crystal; space group; system; theory; remark; result
Mo(110)–TiO2-terminated cubic perovskite-structured BaTiO3(001) interface; -; -; ML-r2SCAN+rVV10; this method failed a lab check; reversible work per unit area to separate the interface into two free surfaces 2.5 J/m2
HgCd3Ta4O14; Pmna; (110) surface; ML-r2SCAN; -; γ_surf 1.3 J/m2
In0.625Al0.375As0.5625P0.4375/Al0.625Ga0.375As on GaAs(001); -; -; ML-HSE06+SOC; this method failed a lab check; CBO (second layer − the first layer) 0.2 eV
TiSn2O4; Pbam; -; ML-r2SCAN; -; shear modulus G 28 GPa
O14Sc6Sr5; No. 36; -; ML-r2SCAN; -; estimated band gap Eg 3.9 eV
Li3SiTe3; C2/m; -; ML-r2SCAN+rVV10; -; effective mass (holes) 0.8 m0
AgO6SbSe; No. 149; at T = 300 K; ML-r2SCAN; -; κ_lat without phonon-isotope scattering 4 W/mK
GeRhRuZn; No. 216; -; ML-r2SCAN; -; estimated band gap Eg 0.0 eV
Au3Cl8CuK2; No. 15; -; ML-r2SCAN+rVV10; -; estimated band gap Eg 0.5 eV
C10H10Cl2N2O2; No. 4; -; ML-r2SCAN+rVV10; -; formation energy -0.2 eV/atom
Ag7HfNb2Sc16Zr14; No. 38; -; ML-r2SCAN; -; estimated band gap Eg 0.0 eV
tetragonal FePt(100) deposited on cubic Au(100); -; -; ML-r2SCAN+rVV10; this method failed a lab check; work per unit area to separate the interface into two free surfaces 3.3 J/m2
ZrTaN3; P6/mmm; -; ML-r2SCAN; -; intrinsic resistivity at 300 K 69 μΩ·cm
amorphous Si67C24O9 at 2.610 g/cm³; -; -; ML-r2SCAN+rVV10; a learned potential made the glass; modulus of elasticity in tension 171 GPa
Ni2Pt3Sr(30-31); No. 191; -; ML-PBEsol; -; electron work function 4.1 eV
Pnma PbBr2(001) on Fm-3m NaI(100); -; -; ML-r2SCAN+rVV10; this method failed a lab check; work per unit area to separate the interface into two free surfaces 0.3 J/m2